According to ML-r2SCAN, Ba<sub>2</sub>Sr<sub>2</sub>BeO<sub>5</sub> (P2<sub>1</sub>2<sub>1</sub>2<sub>1</sub>) has a predicted band gap of 3.76 eV.
At the ML-r2SCAN level, a TiHf/ZrO<sub>2</sub> gate stack, with 2 O/nm² at the interface (remark: a learned potential made the glass) shows a work of adhesion W<sub>ad</sub> for rigid separation of 4.51 J m-2.
At the ML model of a dielectric-dependent hybrid + spin-orbit coupling level, the interface of LaAl<sub>x</sub>In<sub>1−x</sub>O<sub>3</sub> (x = 0.25) with LaScO<sub>3</sub> on a (001) NdScO<sub>3</sub> substrate (remark: this method failed a lab check) shows an E<sub>c</sub>(LaScO<sub>3</sub>) - E<sub>c</sub>(LaAl<sub>0.25</sub>In<sub>0.75</sub>O<sub>3</sub>) of 0.64 eV.
At the ML-r2SCAN+U and HSE06 level, Y<sub>2</sub>Hf<sub>2</sub>ReNi<sub>7</sub>O<sub>16</sub> (Cmc2<sub>1</sub>) shows an optical dielectric constant of 4.66.
At the ML-r2SCAN+rVV10 level, the C<sub>4</sub>H<sub>14</sub>F<sub>2</sub>Br<sub>2</sub>O<sub>10</sub>P<sub>2</sub>U<sub>2</sub> (100) surface (P-1) (from the bulk band edges) shows a valence band maximum below the vacuum level of 7.17 eV.
According to ML-HSE06, Sr<sub>Ag</sub> in Ag<sub>2</sub>ScInO<sub>4</sub> (P-3m1) (remark: further charges may be stable) has a (0/+) CTL above the VBM of 2.13 eV.
According to ML-HSE06 + spin-orbit coupling, the interface of Si<sub>0.8125</sub>Ge<sub>0.125</sub>Sn<sub>0.0625</sub> with Si<sub>1−x</sub>Ge<sub>x</sub> (x = 0.90625) on a (110) Si<sub>0.78125</sub>Ge<sub>0.21875</sub> substrate (remark: this method failed a lab check) has an E<sub>v</sub>(Si<sub>0.8125</sub>Ge<sub>0.125</sub>Sn<sub>0.0625</sub>) - E<sub>v</sub>(Si<sub>0.09375</sub>Ge<sub>0.90625</sub>) of -0.57 eV.
At the ML-HSE06 level, MnFe22O2F46 (P1) shows a predicted band gap of 1.85 eV.
According to ML-r2SCAN+rVV10 with HSE06 band edges, P63/mmc NbSe2(0001) on P63mc CdS(11-20), fit 2 (remark: this method failed a lab check) has an E<sub>c</sub> − E<sub>F</sub> at the interface of 1.28 eV.
At the ML-r2SCAN level, the amorphous SiO<sub>2</sub>/HfO<sub>2</sub> interface modified by an oxide layer of 50 at.% Ce and 50 at.% Nb on a cation basis (remark: a learned potential made the glass; this method failed a lab check; the HfO2 is largely crystalline) shows a gate threshold voltage shift of -0.437 V.
According to ML-r2SCAN+rVV10, single-layer HfS<sub>2</sub> supported on Ru(0001) has a work of adhesion W<sub>adh</sub> for rigid separation of 1.62 J m-2.
At the ML-r2SCAN+U level, Sr<sub>2</sub>AgNi<sub>2</sub>V<sub>3</sub>O<sub>12</sub> (P2<sub>1</sub>/c) shows a shear modulus G of 41.7 GPa.
According to ML-HSE06, Mg<sub>3</sub>Be<sub>7</sub>H<sub>20</sub> (Pc) has an optical dielectric constant of 3.16.
At the ML-r2SCAN+rVV10 level, P4/mmm TiAlN2(001) [rock salt (100)] on F-43m GaN(110) (remark: this method failed a lab check) shows a W<sub>sep</sub> of 2.41 J m-2.
According to ML-r2SCAN+rVV10, GeU<sub>2</sub>O<sub>7</sub> (P2<sub>1</sub>/c) has a m<sub>e</sub>* of 8.5 mₑ.
At the ML-r2SCAN+rVV10 with HSE06 band edges level, a ZnAl<sub>2</sub>O<sub>4</sub>(110) (Fd-3m)/Cu<sub>2</sub>ZnSnS<sub>4</sub>(100) (I-4) stack, lattice match 2 shows an E<sub>v</sub>(ZnAl<sub>2</sub>O<sub>4</sub>) - E<sub>v</sub>(Cu<sub>2</sub>ZnSnS<sub>4</sub>) of -2.65 eV.
According to ML-r2SCAN, MgLi2F4 (Cmmm) has a m<sub>e</sub>* of 0.63 mₑ.
According to ML-HSE06, NaLiThBr<sub>6</sub> (P-31c) has a predicted band gap of 5.37 eV.
At the ML-HSE06 level, H<sub>i</sub> in ZnSc<sub>2</sub>S<sub>4</sub> (Fd-3m) (remark: further charges may be stable) shows a (0/+) CTL above the VBM of 1.59 eV.
At the ML-r2SCAN+rVV10 level, amorphous Te<sub>0.77</sub>In<sub>0.23</sub> (remark: a learned potential made the glass) shows an E of 22.3 GPa.
According to ML-r2SCAN, the CdBe<sub>3</sub>Se<sub>4</sub> (11-26) surface (R3m) has a valence band maximum below the vacuum level of 5.75 eV.
At the ML-r2SCAN level, the (010) surface of CaB<sub>2</sub>O<sub>4</sub> (calcium metaborate) (P2<sub>1</sub>) shows a valence band maximum below the vacuum level of 6.46 eV.
At the ML-r2SCAN level, Cs4Rb2Hf3Mn3S12 (Pbcn) (remark: without LO-TO splitting) shows a maximum zone-center phonon frequency (no LO-TO splitting) of 392 cm^-1.
At the ML-HSE06 level, Si<sub>Al</sub> in ZnAlAsSe (R3m) (remark: further charges may be stable) shows a (0/+) CTL above the VBM of 2.38 eV.
At the ML-r2SCAN level, an AlFe/SiO<sub>2</sub> gate stack (remark: a learned potential made the glass) shows a work of adhesion W<sub>ad</sub> for rigid separation of 0.70 J m-2.
According to ML-r2SCAN, the V<sub>3</sub>NbC<sub>2</sub> (0001) surface (R-3m) has a surface energy σ of 2.73 J m-2.
At the ML-r2SCAN+rVV10 level, single-layer HfS<sub>2</sub> supported on Ti(10-11) shows a work of adhesion W<sub>adh</sub> for rigid separation of 3.34 J m-2.
According to ML-HSE06, the (1-10) surface of Sr2MnGaS5 (P1) (from the bulk band edges) has a valence band maximum below the vacuum level of 5.66 eV.
At the ML-r2SCAN+rVV10 level, MgGeBi<sub>2</sub> (P-3m1) shows a predicted band gap of 0.00 eV.
According to an ML model of the study of a defect (r2SCAN+rVV10, against HSE06's band edges), F<sub>i</sub> in AgGaS<sub>2</sub> (silver gallium sulfide) (I-42d) (remark: further charges may be stable) has a defect formation energy E<sub>f</sub> (E<sub>F</sub> at midgap, most favorable chemical potentials) of 0.94 eV.
According to ML-r2SCAN, an AlSr/HfO<sub>2</sub> gate stack, with 7 O/nm² at the interface (remark: a learned potential made the glass; this method failed a lab check) has a WF_eff of 3.32 eV.
At the ML-r2SCAN level, Ag<sub>2</sub>CaO<sub>4</sub> (I4<sub>1</sub>/a) shows a m<sub>e</sub>* of 2.32 mₑ.